Cu₂HgSnSe₂S₂ (Fmm2, No. 42) by ML-r²SCAN (remark: without LO-TO splitting) → highest zone-center phonon frequency 307 cm-1
KSbClF3 (Pbca) by ML-r²SCAN (remark: without LO-TO splitting) → highest zone-center phonon frequency 559 cm-1
CaHg₂BiAsF₇ (P6₃mc, No. 186) by ML-r²SCAN (remark: without LO-TO splitting) → highest zone-center phonon frequency 493 cm-1
Mg2V5IrO13 (C2/m) by ML-r²SCAN (remark: without LO-TO splitting) → highest zone-center phonon frequency 772 cm-1
Ca₃FeN₃ (P321, No. 150) by ML-r²SCAN (remark: without LO-TO splitting) → highest zone-center phonon frequency 704 cm-1
LaWO₄F (Pnma, No. 62) by ML-r²SCAN (remark: without LO-TO splitting) → highest zone-center phonon frequency 985 cm-1
MnFe₃O₅ (Cmcm, No. 63) by ML-r2SCAN+U (remark: without LO-TO splitting) → highest zone-center phonon frequency 628 cm-1
Ti₂₁NiGe₆Sb₈ (P6̄2m, No. 189) by ML-r2SCAN+rVV10 (remark: without LO-TO splitting) → highest zone-center phonon frequency 344 cm-1
Cd4TeSe3 (P-43m) by ML-r2SCAN+rVV10 (remark: without LO-TO splitting) → highest zone-center phonon frequency 179 cm-1
PMnO₃ (C2/c, No. 15) by ML-r2SCAN+U (remark: without LO-TO splitting) → highest zone-center phonon frequency 1175 cm-1
Na₅Mn₂IrF₁₂ (P2₁/c, No. 14) by ML-r2SCAN+U (remark: without LO-TO splitting) → highest zone-center phonon frequency 537 cm-1
molybdenum dinitride (MoN₂) (R3m, No. 160) by ML-r2SCAN+rVV10 (remark: without LO-TO splitting) → highest zone-center phonon frequency 1022 cm-1